BaZrO3(100)/LiH(100) heterointerface by ML-r²SCAN+rVV10 with HSE06 band edges -> valence-band edge of BaZrO3 above that of LiH -1.75 eV
monolayer ZrSe2 on Rh(111) by ML-r²SCAN+rVV10 -> unrelaxed work of adhesion 1.57 J m⁻²
Pd2Tl2Ge in P-3m1, trigonal by ML-r²SCAN -> rigidity modulus 16.3 GPa
(0001)-oriented SLi2Si6 surface in P6/mmm, hexagonal by ML-r²SCAN -> surface energy 0.45 J m⁻²
AcLa5Ag6 in Cmmm, orthorhombic by ML-r²SCAN -> predicted band gap Eg 0.00 eV
CaTm4Ga4Si3 in Cm, monoclinic by ML-r²SCAN (remark: 4f levels left out) -> predicted band gap Eg 0.00 eV
(100)-oriented Sr3La7Ag9P2Pd16 surface in C2221, orthorhombic by ML-r²SCAN+rVV10 -> work function Φ 3.61 eV
a-Sr27.4Ga19O48.7N4.8 by ML-r²SCAN (remark: a learned potential made the glass) -> predicted Eg including tail states 2.71 eV
(20-25)-oriented CaGa2Te2S2 surface in R-3m, rhombohedral, from the bulk band edges by ML-r²SCAN -> ionization energy 5.76 eV
InGaSbSe in P-3m1, trigonal by ML-r²SCAN+rVV10 -> B0 32.9 GPa
amorphous titanium tantalum germanium oxide (Ti0.49Ta0.39Ge0.12O2.195) by ML-r²SCAN (remark: a learned potential made the glass) -> predicted Eg including tail states 3.10 eV
single-layer α-In2Se3 (tetrahedral In down) contacted by Ni(100) by ML-r²SCAN+rVV10 -> unrelaxed work of adhesion 3.63 J m⁻²
CuZn(110) on top of Bi2O3(010) by ML-r²SCAN+rVV10 (remark: this method failed a lab check) -> separation work 0.64 J m⁻²
MoSb2S in P-1, triclinic, S vacancy migration, ion charge: -2, path: the easiest by ML-HSE06 on a learned potential's paths -> activation energy for migration 1.82 eV
(110)-oriented MgZrSc4Fe6Pt8 surface in Pm, monoclinic by an ML model of the study of adsorption in HSE06+D4 (starting from r²SCAN's structures) -> energy of adsorption of CO from the D4-corrected HSE06 hybrid functional -2.04 eV
ZrGaAl in Imma, orthorhombic by ML-r²SCAN -> B0 124 GPa
Al2Fe2GeSiC in Cm, monoclinic by ML-r²SCAN -> rigidity modulus 84 GPa
SrAu2O4 in I41/a, tetragonal, point defect N_O by ML-r²SCAN with HSE06 band edges (remark: further charges may be stable) -> trap level Et − Ev (+1/0) 0.44 eV
amorphous zirconium tantalum gallium hafnium oxide (Zr0.39Ta0.39Ga0.12Hf0.1O2.135) by ML-r²SCAN with HSE06's shift (remark: a learned potential made the glass; this method failed a lab check) -> predicted optical band gap Eg from the Tauc plot 4.86 eV
silver in Fm-3m, cubic, Ba at infinite dilution by ML-r²SCAN -> heat of solution ΔH_sol from the pure element 1.05 eV
a-Al-Ba-O (cation ratio Al:Ba = 94:6) by ML-r²SCAN+rVV10 (remark: a learned potential made the glass) -> E_form -3.23 eV atom⁻¹
β-Co(100)/BeTe(110) interface by ML-r²SCAN+rVV10 with HSE06 band edges (remark: this method failed a lab check) -> n-type Schottky barrier height 1.28 eV
Y2Ga11Co5Rh6 in C2/m by ML-r²SCAN -> plasma frequency 2.46 eV
Ni3BIO8 in P1, triclinic by ML-r²SCAN+U (remark: without LO-TO splitting) -> highest-frequency Γ mode without LO–TO splitting 1059 cm⁻¹
amorphous Al62Si22Fe16 oxide by ML-r²SCAN (remark: a learned potential made the glass) -> zero-frequency dielectric constant 8.0
Sn3Se2Te in Pnma by ML-r²SCAN+rVV10 -> heat of formation -0.41 eV atom⁻¹
Ba3NF3 in P21/m, monoclinic, point defect Y_Ba by ML-r²SCAN with HSE06 band edges (remark: further charges may be stable) -> trap level Et − Ev (+1/0) 2.19 eV
PdAl2 in Fm-3m, cubic, Al_i migration, path: the easiest by ML-r²SCAN on a learned potential's paths -> activation energy for migration 1.10 eV
MnAg4Te2Se3 in F-43m, cubic by ML-r²SCAN -> heat of formation -0.18 eV atom⁻¹
TiSnF6 in R-3, rhombohedral, at 300 kelvin by ML-r²SCAN+U -> κL (isotopically pure) 1.04 W/(m·K)
(311)-oriented CoRh2S4 surface in Fd-3m, cubic by ML-r²SCAN+rVV10 -> surface energy 1.36 J m⁻²
C20H12F2HgN2 in P2/c, monoclinic by ML-r²SCAN+rVV10 -> effective mass of holes 3.8 m_e